the Au(111)–Ni₂B(112) interface was studied in ML-r2SCAN+rVV10 (remark: this method failed a lab check), where its interfacial work of separation equals 2.9 J/m².
the Ba(110)–ε-TaN-structured TaN(112̄0) interface was studied in ML-r2SCAN+rVV10 (remark: this method failed a lab check), where its interfacial work of separation equals 1.7 J/m².
Within ML-r2SCAN+rVV10, the Ce(111)–LiYF₄(112) interface (remark: this method failed a lab check) is found to have an interfacial work of separation of 0.7 J/m².
Within ML-r2SCAN+rVV10, the Pd(111)–MoSi₂(101) interface (remark: this method failed a lab check) is found to have an interfacial work of separation of 4.3 J/m².